We used a machine-learned model to estimate what the named method would give for every value below; these are not calculations or measurements. Some random noise has been added.

For aluminum occupying one Si site at the junction of V3Pt and Si(111) (remark: an idealized interface), the interface segregation energy (referenced to the dopant inside the semiconductor, negative if the best interface site attracts it) expected from ML-estimated r2SCAN is -0.92 eV.
For a vacancy of O next to Au on Be's site in wurtzite BeO (P63mc), the binding energy (positive if they attract) (between neutral defects) at the ML-estimated HSE06 level of theory is about 7.41 eV.
Property: binding energy (isolated defects minus complex) for neutral defects; system: Bi on O's site next to interstitial Mo in Cu2O (Pn-3m); ML-estimated HSE06 value: 1.6 eV.
For reference, the ML-estimated r2SCAN relaxed interfacial work of separation for the interface between Sn(100) and GaN(10-10) (wurtzite type) containing fluorine at a dose of 9.6e14 cm^-2 (remark: not checked against measurements) is about 1.33 J/m².
